Machine-learning estimates, not calculations

According to ML-HSE06, a Zn–Ni defect pair (Zn(Al)–Ni(i)) in θ-Al2O3 (remark: shallow levels aren't counted) has a transition level above valence band (0/-1) of 4.25 eV.
At the ML-predicted HSE06 level, a F–Cl defect pair (F(Si)–Cl(i)) in 4H-SiC (remark: shallow levels aren't counted) shows a transition level above valence band (+2/+1) of 1.17 eV.
According to ML-predicted HSE06, a Zn–Mn defect pair (Zn(Ga)–Mn(i)) in wurtzite GaN (remark: shallow levels aren't counted) has a transition level above valence band (0/-1) of 2.96 eV.
According to ML-predicted HSE06, a C–F defect pair (C(Hf)–F(O)) in orthorhombic HfO2 [Pca2_1, orthorhombic] (remark: shallow levels aren't counted) has a transition level above valence band (-1/-3) of 4.81 eV.
According to surrogate HSE06, a Ca–W defect pair (Ca(Zr)–W(Zr)) in monoclinic HfZrO4 [Pc, monoclinic] (atomically ordered alloy) (remark: shallow levels aren't counted) has a transition level above valence band (+2/0) of 0.89 eV.
At the estimated HSE06 level, As on N's site next to a vacancy of Si in Si2N2O [Cmc21] (remark: shallow levels aren't counted) shows a transition level above valence band (-1/-2) of 3.42 eV.
At the estimated HSE06 level, a Ca–Na defect pair (Ca(Al)–Na(Al)) in w-AlN (remark: shallow levels aren't counted) shows a transition level above valence band (0/-1) of 1.29 eV.
According to ML-estimated HSE06, an As–Fe defect pair (As(Si)–Fe(i)) in diamond cubic Si (remark: shallow levels aren't counted) has a transition level above valence band (+1/0) of 1.05 eV.
At the ML-predicted HSE06 level, a Mo–Sr defect pair (Mo(Zr)–Sr(Zr)) in monoclinic ZrO2 (remark: shallow levels aren't counted) shows a transition level above valence band (+2/0) of 0.86 eV.
At the ML-predicted HSE06 level, a vacancy of O next to interstitial C in alpha-quartz SiO2 [P3221] (remark: shallow levels aren't counted) shows a transition level above valence band (-1/-2) of 6.8 eV.
According to ML-predicted HSE06, a Zr–F defect pair (Zr(Ca)–F(i)) in fluorite CaF2 (remark: shallow levels aren't counted) has a transition level above valence band (+2/+1) of 0.82 eV.
According to ML-estimated HSE06, a F–S defect pair (F(O)–S(O)) in cubic Y2O3 [Ia-3, cubic] (remark: shallow levels aren't counted) has a transition level above valence band (+3/+1) of 1.46 eV.
At the ML-predicted HSE06 level, Zn on In's site next to a vacancy of O in bixbyite In2O3 [Ia-3] (remark: shallow levels aren't counted) shows a transition level above valence band (+2/+1) of 0.22 eV.
According to surrogate HSE06, a Ba–Be defect pair (Ba(Ti)–Be(i)) in rutile (TiO2) (remark: shallow levels aren't counted) has a transition level above valence band (+2/0) of 0.91 eV.
At the ML-HSE06 level, a Ge–Ti defect pair (Ge(C)–Ti(C)) in cubic diamond (C) (remark: shallow levels aren't counted) shows a transition level above valence band (0/-1) of 4.46 eV.
At the ML-predicted HSE06 level, a Mg–P defect pair (Mg(Zn)–P(O)) in zincite (ZnO) (remark: shallow levels aren't counted) shows a transition level above valence band (+1/0) of 1.02 eV.